Properties predicted by machine learning for known or invented materials (not calculations).

[ML-r2SCAN+rVV10] monoclinic BiO2 (11-1) covered by rhombohedral CrGeTe3 (0001) (remark: this method failed a lab check): work of separation = 0.35 J/m²
[ML-r2SCAN+rVV10] orthorhombic GdScO3 (001) covered by hexagonal GaN (11-20), coincidence cell 2 (remark: this method failed a lab check): work of separation = 2.49 J/m²
[ML-r2SCAN+rVV10] rhombohedral RbLaO2 (10-14) covered by rhombohedral RbHoSe2 (10-11) (remark: this method failed a lab check): work of separation = 0.37 J/m²
[ML-r2SCAN+rVV10] cubic RuTe2 (110) covered by tetragonal TiAl (101) (remark: this method failed a lab check): work of separation = 2.46 J/m²
[ML-r2SCAN+rVV10] tetragonal CuInTe2 (110) covered by rhombohedral PtCoO2 (01-12) (remark: this method failed a lab check): work of separation = 0.93 J/m²
[ML-r2SCAN+rVV10] cubic CoAl (110) covered by trigonal La2O3 (01-11) (remark: this method failed a lab check): work of separation = 1.41 J/m²
[ML-r2SCAN+rVV10] rhombohedral RbLaO2 (10-14) covered by rhombohedral LaAlO3 (10-14) (remark: this method failed a lab check): work of separation = 0.85 J/m²
[ML-r2SCAN+rVV10] tetragonal Cr5B3 (112) covered by cubic HoAs (100) (remark: this method failed a lab check): work of separation = 2.70 J/m²
[ML-r2SCAN+rVV10] tetragonal KN3 (001) covered by cubic Ge (100) (remark: this method failed a lab check): work of separation = 0.61 J/m²
[ML-r2SCAN+rVV10] Pbcn W2C(010) on F-43m InAs(111)A (remark: this method failed a lab check): work of separation = 2.73 J/m²
[ML-r2SCAN+rVV10] tetragonal BAsO4 (100) covered by orthorhombic AlInN2 (100) [wurtzite (11-20)] (remark: this method failed a lab check): work of separation = 1.20 J/m²
[ML-r2SCAN+rVV10] orthorhombic Ni2Ge (100) covered by cubic Ta (100) (remark: this method failed a lab check): work of separation = 4.73 J/m²
[ML-r2SCAN+rVV10] cubic C (100) covered by tetragonal MoSi2 (001), coincidence cell 3 (remark: this method failed a lab check): work of separation = 4.19 J/m²
[ML-r2SCAN+rVV10] rhombohedral CaPdF6 (01-12) covered by cubic TiW (100) [bcc (100)] (remark: this method failed a lab check): work of separation = 6.39 J/m²
[ML-r2SCAN+rVV10] cubic InP (100) covered by cubic RbCl (100), coincidence cell 2 (remark: this method failed a lab check): work of separation = 0.38 J/m²
[ML-r2SCAN+rVV10] monoclinic Cu2SiSe3 (010) covered by orthorhombic SrZrO3 (101) (remark: this method failed a lab check): work of separation = 1.09 J/m²
[ML-r2SCAN+rVV10] cubic Nb3Au (100) covered by tetragonal MoSi2 (110) (remark: this method failed a lab check): work of separation = 4.13 J/m²
[ML-r2SCAN+rVV10] cubic BaS (100) covered by cubic Ta (110) (remark: this method failed a lab check): work of separation = 1.19 J/m²
[ML-r2SCAN+rVV10] P63/mmc TlInS2(0001) on Imma Zn2SnO4(001) [spinel (100)] (remark: this method failed a lab check): work of separation = 0.57 J/m²
[ML-r2SCAN+rVV10] rhombohedral BaTiF6 (11-20) covered by cubic ZnSe (110) (remark: this method failed a lab check): work of separation = 0.25 J/m²
[ML-r2SCAN+rVV10] rhombohedral Ga2O3 (0001) covered by cubic PrCd (111), coincidence cell 3 (remark: this method failed a lab check): work of separation = 2.82 J/m²
[ML-r2SCAN+rVV10] tetragonal ScVO4 (100) covered by hexagonal MoP (10-10) (remark: this method failed a lab check): work of separation = 0.51 J/m²
[ML-r2SCAN+rVV10] monoclinic Ba3P14 (010) covered by cubic Ni (111) (remark: this method failed a lab check): work of separation = 2.05 J/m²
[ML-r2SCAN+rVV10] tetragonal BaSrTi2O6 (100) [perovskite (110)] covered by cubic BaS (100), coincidence cell 2 (remark: this method failed a lab check): work of separation = 0.65 J/m²
[ML-r2SCAN+rVV10] cubic ScPt3 (100) covered by trigonal Sc2C (0001) (remark: this method failed a lab check): work of separation = 4.83 J/m²
[ML-r2SCAN+rVV10] rhombohedral CaUO4 (01-12) covered by orthorhombic PtSi (100) (remark: this method failed a lab check): work of separation = 1.60 J/m²
[ML-r2SCAN+rVV10] I-42d SiO2(110) on I-42d CuAlS2(110), fit 2 (remark: this method failed a lab check): work of separation = 1.65 J/m²
[ML-r2SCAN+rVV10] tetragonal CuGaSe2 (103) covered by hexagonal Lu (10-11) (remark: this method failed a lab check): work of separation = 3.00 J/m²
[ML-r2SCAN+rVV10] tetragonal Mo2N (001) covered by orthorhombic KO (010) (remark: this method failed a lab check): work of separation = 1.29 J/m²
[ML-r2SCAN+rVV10] cubic InSb (110) covered by cubic HoAs (100) (remark: this method failed a lab check): work of separation = 0.56 J/m²
[ML-r2SCAN+rVV10] Imma Zn2SnO4(001) [spinel (100)] on Pm-3m Ni3Ge(100) (remark: this method failed a lab check): work of separation = 2.41 J/m²
[ML-r2SCAN+rVV10] tetragonal CuGaS2 (110) covered by cubic Au (110) (remark: this method failed a lab check): work of separation = 1.13 J/m²